Estimates, from a fitted model

compound | ML-estimated fundamental band gap [eV]
K3Ta2PS11 = 2.27
BiSbTe0.5O1.5S = 0.77
SrGa3.92Al0.08Se7 = 2.75
ZnS0.85Cr0.15O4 = 3.76
Tl2GeS3 = 2.09
ErCo0.02Cu0.98Te2ClO6 = 2.47
Si0.9Sn0.1 = 0.88
Zr0.3Sn0.7O2 = 4.27
Ba5CaTe2.4S3.6 = 3.15
Ag0.97Tl0.03AlGeSe4 = 2.21
Ba2IrS4 = 0.93
FeBS = 0.61
NdGa0.08Cr0.92O3 [Pnma] = 3.17
RbYbZnS3 = 2.59
CCl0.04I3.96 = 2.19
Sr(NaS)2 = 3.96
Eu4SbS2O = 1.00
HfHg3O2Cl6 = 3.33
Cu3KSr2O6 [C2/c] = 1.07
NdIr7O12 = 1.18
In2CoO4 = 2.34
La2Yb2Ce3Ho3S15 = 1.34
La3CuGeSe6.3O0.7 = 1.99
Ba4Bi3S8Cl = 1.43
Ba2CeSn0.9Co0.1O6 = 2.83
Ir6Rb0.8In31.2S21 = 1.55
Hg3Bi2(SeF4)2 [C2/m] = 3.17
KTaSe2O7 = 4.52
ZrPS3 = 1.97
Mg(NO3)2·2H2O = 4.53
InAs0.99N0.01 = 0.34
Bi0.7Sb0.3OI = 1.76